Formula; Symmetry; Case; Theory; Remark; Result
amorphous Ti82P15In3 oxide; -; -; ML-r2SCAN+rVV10; a learned potential made the glass; Young's modulus of elasticity 102 GPa
tetragonal Ba2ZnWO6; I4/m; -; ML-r²SCAN; -; effective mass of electrons 1.89 m₀
a-Ge14Si20Te49Se17; -; -; ML-r2SCAN+D3; a learned potential made the glass; ΔEf -0.05 eV/atom
AgCu3O2; R-3m; Mg on Cu's site; ML-r2SCAN with HSE06 band edges; further charges may be stable; E(0/+) - E_VBM 1.68 eV
Zr(0001) (P6_3/mmc)/Zn2PN3(100) (Cmc2_1); -; -; ML-r2SCAN+rVV10; this method failed a lab check; ideal work of separation (W_sep) 2.91 J/m²
(111) cubic SmScHgTl surface; F-43m; -; ML-r²SCAN; -; work function φ 3.52 eV
SnGe2Se6; C2/c; Ge and Sn on each other's sites, charge: 0; ML-r2SCAN+rVV10; -; formation energy of a close antisite pair 0.19 eV
rhombohedral Tl3LaS3; R-3; -; ML-r2SCAN+rVV10; -; hole eff. mass 0.75 m₀
amorphous SiO2/HfO2 with an oxide layer of 75% Eu and 25% Ga; -; -; ML-r²SCAN; "a learned potential made the glass; this method failed a lab check; the HfO2 is largely crystalline"; ΔVth -0.326 V
hexagonal Sc8AlSiGe3As3S4; P6_3/mmc; -; ML-r²SCAN; -; incompressibility 89 GPa
Al0.25Ga0.75As0.6875P0.3125/In0.4375Al0.125Ga0.4375P, pseudomorphic on AlAs(001); -; -; ML-HSE06 + spin-orbit coupling; this method failed a lab check; barrier height for electrons going from Al0.25Ga0.75As0.6875P0.3125 to In0.4375Al0.125Ga0.4375P -0.01 eV
orthorhombic CaBi2; Cmcm; -; ML-r2SCAN+rVV10; -; predicted E_gap 0.00 eV
HfTe3(001) (P2_1/m)/LiF(100) (Fm-3m) stack; -; -; ML-r2SCAN+rVV10 with HSE06 band edges; this method failed a lab check; electron Schottky barrier 5.58 eV
Mo5Si3/c-BN(001) contact; -; -; ML-r2SCAN with HSE06 band edges; this method failed a lab check; electron Schottky barrier 3.16 eV
anti-bixbyite Be3P2; -; -; ML-r²SCAN; -; effective mass of electrons 0.33 m₀
amorphous 47SiO2·27HfO2·26MgO; -; -; ML-HSE06; a learned potential made the glass; predicted Eg including tail states 5.56 eV
V6CrAl2; P-3m1; neutral Cr vacancy, Cr-rich; ML-r²SCAN; -; formation enthalpy 2.26 eV
monolayer Bi2Se3 on Zr(0001); -; -; ML-r2SCAN+rVV10; -; work of separation without relaxation 5.38 J/m²
(001) tetragonal Ba4Sn3O10 surface; I4/mmm; from the bulk band edges; ML-HSE06; -; valence band maximum below the vacuum level 4.75 eV
monoclinic Ra16Y15ScO24; Cm; -; ML-r2SCANh; -; enthalpy of formation -2.55 eV/atom
Hf2NH2; P-3m1; -; ML-GGA-PBEsol; -; intrinsic resistivity at 300 K 13.0 uOhm cm
orthorhombic Mn3Sn3Ge5W4S21; Cmcm; -; ML-r2SCAN+rVV10; -; enthalpy of formation -0.63 eV/atom
triclinic La5Ag2O2; P-1; -; ML-r2SCAN+rVV10; -; Drude plasma frequency 1.89 eV
I41md TaAs(001) on P-4m2 AlInP2(100) [zincblende (110)]; -; -; ML-r2SCAN+rVV10; this method failed a lab check; ideal work of separation (W_sep) 3.01 J/m²
rhombohedral Ba8TiAu3; R-3m; -; ML-r2SCAN+rVV10; -; G 5.4 GPa
rhombohedral PrAcAl2O6; R32; neutral Pr vacancy, Pr-rich regime; ML-r2SCAN+U; -; formation enthalpy 13.34 eV
tetragonal MgP2; P4_12_12; native P interstitial, at the defect's most favorable μ limit; ML-r2SCAN+rVV10 with HSE06 band edges; further charges may be stable; defect formation energy E^f for a mid-gap Fermi level 2.02 eV
triclinic Al2PbO5; P-1; -; ML-HSE06; -; electronic dielectric constant 3.92
hexagonal Ce5Sb3; P6_3/mcm; -; ML-r2SCAN+rVV10; -; predicted E_gap 0.00 eV
P63/mmc Mo2GaC(0001) on Cmcm NbB(010); -; -; ML-r2SCAN+rVV10; this method failed a lab check; ideal work of separation (W_sep) 5.25 J/m²
amorphous Fe50Al26B19Si5; -; -; ML-r²SCAN; a learned potential made the glass; density (d) 5.66 g/cm³
monoclinic Ca2TaMoO6; P2_1/c; -; ML-r2SCAN+U, with HSE06's ε∞; -; total (electronic + ionic) dielectric constant 20.7